1. a-SiO2/(Ac,Y)O_x/a-HfO2 (Ac:Y = 75:25 in the interlayer): ML-r2SCAN (remark: a learned potential made the glass; this method failed a lab check; the HfO2 is largely crystalline) gate threshold voltage shift -0.562 V
2. amorphous SiO2/HfO2 with an oxide layer of 75% Ta and 25% V: ML-r2SCAN (remark: a learned potential made the glass; this method failed a lab check; the HfO2 is largely crystalline) gate threshold voltage shift -0.285 V
3. a-SiO2/(Mo,Ca)O_x/a-HfO2 (Mo:Ca = 75:25 in the interlayer): ML-r2SCAN (remark: a learned potential made the glass; this method failed a lab check; the HfO2 is largely crystalline) gate threshold voltage shift -0.419 V
4. a-SiO2/(Na,Sr)O_x/a-HfO2 (Na:Sr = 50:50 in the interlayer): ML-r2SCAN (remark: a learned potential made the glass; this method failed a lab check; the HfO2 is largely crystalline) gate threshold voltage shift -1.425 V
5. a-SiO2/(Tb,Mg)O_x/a-HfO2 (Tb:Mg = 75:25 in the interlayer): ML-r2SCAN (remark: a learned potential made the glass; this method failed a lab check; the HfO2 is largely crystalline) gate threshold voltage shift -0.408 V
6. a-SiO2/(Ba,V)O_x/a-HfO2 (Ba:V = 75:25 in the interlayer): ML-r2SCAN (remark: a learned potential made the glass; this method failed a lab check; the HfO2 is largely crystalline) gate threshold voltage shift -1.138 V
7. a-SiO2/(Sc,Sn)O_x/a-HfO2 (Sc:Sn = 50:50 in the interlayer): ML-r2SCAN (remark: a learned potential made the glass; this method failed a lab check; the HfO2 is largely crystalline) gate threshold voltage shift -0.100 V
8. amorphous SiO2/HfO2 with an oxide layer of 75% Cs and 25% Sn: ML-r2SCAN (remark: a learned potential made the glass; this method failed a lab check; the HfO2 is largely crystalline) gate threshold voltage shift -1.749 V
9. SiO2/HfO2 (amorphous, dipole layer: Ra oxide, cation dose: 3.6×10¹⁴/cm²): ML-r2SCAN (remark: a learned potential made the glass; this method failed a lab check; the HfO2 is largely crystalline) gate threshold voltage shift -1.120 V
10. a-SiO2/(P,Ti)O_x/a-HfO2 (P:Ti = 75:25 in the interlayer): ML-r2SCAN (remark: a learned potential made the glass; this method failed a lab check; the HfO2 is largely crystalline) gate threshold voltage shift -0.424 V
11. a-SiO2/(Lu,Tc)O_x/a-HfO2 (Lu:Tc = 75:25 in the interlayer): ML-r2SCAN (remark: a learned potential made the glass; this method failed a lab check; the HfO2 is largely crystalline) gate threshold voltage shift -0.218 V
12. a-SiO2/(Al,Pr)O_x/a-HfO2 (Al:Pr = 75:25 in the interlayer): ML-r2SCAN (remark: a learned potential made the glass; this method failed a lab check; the HfO2 is largely crystalline) gate threshold voltage shift -0.139 V
13. a-SiO2/(Be,Lu)O_x/a-HfO2 (Be:Lu = 75:25 in the interlayer): ML-r2SCAN (remark: a learned potential made the glass; this method failed a lab check; the HfO2 is largely crystalline) gate threshold voltage shift -0.034 V
14. a-SiO2/(Al,Ba)O_x/a-HfO2 (Al:Ba = 50:50 in the interlayer): ML-r2SCAN (remark: a learned potential made the glass; this method failed a lab check; the HfO2 is largely crystalline) gate threshold voltage shift -0.737 V
15. SiO2/HfO2 (amorphous, dipole layer: Bi oxide, cation dose: 3.6×10¹⁴/cm²): ML-r2SCAN (remark: a learned potential made the glass; this method failed a lab check; the HfO2 is largely crystalline) gate threshold voltage shift -0.719 V
16. a-SiO2/(Pb,Sm)O_x/a-HfO2 (Pb:Sm = 75:25 in the interlayer): ML-r2SCAN (remark: a learned potential made the glass; this method failed a lab check; the HfO2 is largely crystalline) gate threshold voltage shift -0.814 V